Estimates, from a fitted model

For each compound: ML-estimated E_g [eV]; ML-estimated bulk modulus [GPa]; ML-estimated atomic volume [Å^3]
Rb8Ce2I18O53: 2.56, 26, 17.24
CsYH4: 3.98, 21, 18.48
Cs2NaFeBr0.04Cl5.96: 2.27, 22, 27.8
Cs2Zn0.6Hg0.4Ge3Se8: 2.22, 19, 30.9
K2La1.6Nd0.4Sb2S9: 2.04, 29, 26.4
AgCuHfSe3: 0.96, 50, 21.8
Rb2PtBr6 (rubidium hexabromoplatinate(IV)): 1.81, 14, 31.6
Cs12PdPb2I18: 2.13, 10, 49.6
PbZnPO: 1.00, 65, 18.74
KYZnTe3: 1.75, 23, 32.9
Ca4InAgSe6: 2.21, 51, 25.0
LiYbS2O8: 3.82, 60, 12.19
Na2.25Li0.75Mn2SbO6: 2.69, 100, 11.34
Er3Se2NO11: 4.17, 90, 13.54
As4P6O: 1.17, 25, 21.9
ZrFe0.119Hg0.051Se2: 0.66, 44, 24.4
LiNiAsO4: 4.21, 100, 10.60
Ga6HgTe10: 1.19, 34, 31.1
In2Bi3Se7Cl: 1.16, 38, 27.1
Cd0.58S0.7Tm0.3P0.42: 1.68, 62, 22.1
Pb0.79Sr0.21S: 1.20, 52, 26.4
CdSe0.57S0.43: 1.93, 56, 26.7
Cs2SnI4F2: 1.55, 11, 37.4
Ag0.0881Cu0.7929Se7.575Ga5.544: 1.88, 46, 23.9